Values estimated by a neural network for known or invented materials.

Task: estimate the ML-r2SCANh, of the electrons alone, at long wavelengths result for KAlTeO5 in C2/c.
Answer: index of refraction 1.72